| crystal | symmetry | case | theory | remark | result |
|---|---|---|---|---|---|
| ScBe4LiN4 | Pmmn | - | ML-r2SCAN | - | modulus of rigidity 143 GPa |
| Na3SbO3 | I-43m | antisite Na on the Sb sublattice | ML-r2SCAN with HSE06 band edges | further charges may be stable | (0/-1) defect level above the top of the valence band 1.46 eV |
| monolayer HfS2 on Ir(110) | - | - | ML-r2SCAN+rVV10 | - | energy per unit area to separate the interface into unrelaxed slabs 2.07 J/m² |
| YZn3 on AlGaN2(000-1) | - | - | ML-r2SCAN with HSE06 band edges | this method failed a lab check | E_c − E_F at the interface 1.96 eV |